Regarding Cs3Bi0.78Sb1.22Br9, its ML-estimated band gap is 2.08 eV.
Regarding Li0.7K0.3Ge2BiO6 (P4mm), its ML-estimated band gap is 3.93 eV.
Regarding BaGd3Fe3S9, its ML-estimated band gap is 1.81 eV.
Regarding rhombohedral Sr0.94HfZn0.06N2 (R-3m), its ML-estimated band gap is 2.32 eV.
Regarding EuMg3O4, its ML-estimated band gap is 5.22 eV.
Regarding Rb4Bi3As3Se11, its ML-estimated band gap is 1.17 eV.
Regarding Ge0.74V0.189P0.021O2, its ML-estimated band gap is 3.33 eV.
Regarding Na0.89K0.11AsSe2 (Cc), its ML-estimated band gap is 1.94 eV.